## Ga16Si2B6O37 in C2/m
ML-r2SCAN meta-GGA results
bulk/shear modulus ratio: 2.18

## Na$_{18}$Li$_{9}$FeCu$_{2}$Ge$_{6}$ in P-1, #2
ML-r2SCAN meta-GGA results
ρλ along the worst axis: 247 ×10⁻¹⁶ Ω m²

## In7B9O24 in P1
ML-r2SCAN+U and HSE06 results
highest polar LO phonon frequency: 1504 cm-1

## Cu$_{2}$HgGeSeS$_{3}$ in Cm, #8, $\mathrm{Zr_{Hg}}$ defect, at the allowed chemical potentials that minimize its formation energy
ML-r2SCAN with HSE06 band edges results
remark: further charges may be stable
ΔE$_{f}$(q = -1) with the Fermi energy at the VBM: 3.72 eV

## Fe$_{3}$Ag$_{2}$Ge$_{4}$ in Pm, #6
ML-r2SCAN meta-GGA results
magnitude of the spin polarisation P at the Fermi energy: 0.4 %

## Sn₈IrBi₂ in C2/m, No. 12
ML-r2SCAN meta-GGA results
R(650 nm): 68.4 %

## YOF (yttrium oxyfluoride) in P4/nmm, #129, (1 0 1) surface plane, from the bulk band edges
ML-r2SCAN meta-GGA results
electron affinity (EA): 0.71 eV

## Co$_{3}$InSn$_{2}$ in P6/mmm, #191
ML-r2SCAN meta-GGA results
dielectric loss factor ε″ at 633 nm wavelength: 17.3

## Li$_{2}$LaYF$_{8}$ in I-4m2, #119
ML-r2SCAN meta-GGA results
predicted E$_{g}$^dir: 7.65 eV

## Y2Se in P-3m1
ML-r2SCAN+rVV10 results
unscreened plasma energy of the conduction electrons: 1.91 eV

## Pm-3m LaMg(100) on Pca21 ZrO2(110)
ML-r2SCAN+rVV10 results
dipole-induced potential shift at the interface: 0.16 eV

## Fe2Cu4Bi12O3 in Fmm2
ML-r2SCAN meta-GGA results
λ × ρ$_{0}$: 37.7 ×10⁻¹⁶ Ω m²